# A fitted model's guesses for possibly hypothetical materials

According to ML-r2SCAN, monoclinic Pd4CBi (space group C2/c) has a plasma frequency of 3.7 eV.